Surrogate-model predictions for real and hypothetical materials (not first-principles results)

With ML-r2SCAN+U, we obtain for Na3ZnNiF7 (P-1) (at 300 kelvin) a κ_L along c of 2.05 W/m-K.
With ML-r²SCAN, we obtain for Ra3Si4Sn2S15 (Pnma) (at 300 kelvin) a κ_L along c of 0.96 W/m-K.
Calculations on CsTlTe (P21/m) (at 300 K) with ML-r2SCAN+rVV10 yield a κ_L along c of 0.49 W/m-K.
With ML-r²SCAN, we obtain for NaBa2IO6 (P-1) (at 300 kelvin) a κ_L along c of 1.25 W/m-K.